We note that Sr4GdB3O10 has an ML-estimated low-frequency dielectric constant of 10.1.
We note that YbFeSe3 has an ML-estimated low-frequency dielectric constant of 22.5.
We note that Sc0.6Al0.4N has an ML-estimated low-frequency dielectric constant of 11.5.
We note that Sr5Ta1.99Nb2.01O15 has an ML-estimated low-frequency dielectric constant of 42.7.